AlGaSb2(110) with an YAg overlayer by ML-r2SCAN -> specific interfacial energy -0.77 J/m^2